Surrogate-model predictions

[ML-predicted HSE06] Hf0.5Zr0.5O2 in hafnia's polar orthorhombic form, with Hf and Zr in alternate (001) planes, single O atom replacing Hf immediately neighbouring the P-on-Hf substitution (remark: shallow levels aren't counted): E(-5/-7) − E_VBM = 5.45 eV
[surrogate HSE06] cubic In2O3, Si_In-N_i complex: binding energy of the complex formed via Si_In(+1) + N_i(+2) → Si_In–N_i(+3) = 0.52 eV
[estimated HSE06] monoclinic HfO2, 1NN complex of the B-on-Hf substitution with Cd at a site normally held by Hf (remark: shallow levels aren't counted): thermodynamic 0/-1 level above the valence band = 1.03 eV
[ML-estimated HSE06] monoclinic Ga2O3, complex of Al replacing a Ga atom and a Na interstitial: binding energy with the Fermi level at mid-gap = 0.03 eV
[ML-HSE06] Si3N4, Zn interstitial, q = 0, β-phase: migration enthalpy = 0.11 eV
[surrogate HSE06] theta-Al2O3, C_O-Si_Al complex: binding energy (Fermi level at the conduction band's bottom) = 1.38 eV
[ML-HSE06] CaF2 in Fm-3m, substitutional Nb on the Ca sublattice paired with a Cr_i interstitial: fixed-charge binding energy (q = +5) = -1.47 eV
[ML-estimated HSE06] Si-I, single Co interstitial directly beside the Bi-on-Si substitution: fixed-charge binding energy (q = +1) = -0.03 eV
[surrogate HSE06] alpha-quartz SiO2 in P3221, Mg occupying one Si site immediately neighbouring a vacancy left by a missing Si atom (remark: shallow levels aren't counted): charge transition level (-4/-5) below the conduction band minimum = 1.26 eV
[surrogate HSE06] wurtzite ZnO in P63mc, single Hf atom replacing Zn in the first coordination shell of Li at a site normally held by Zn: pair binding energy at total charge +1 = 1.11 eV
[estimated HSE06] orthorhombic Si2N2O, nearest-neighbor pair of P substituting for N and substitutional Al on the Si sublattice: binding energy (positive if they attract) (Fermi level at mid-gap) = -0.1 eV
[ML-HSE06] zinc-blende GaP, Cl_P substitution next to W replacing a Ga atom: pair binding energy (Cl_P(0) + W_Ga(-1) → Cl_P–W_Ga(-1)) = 1.04 eV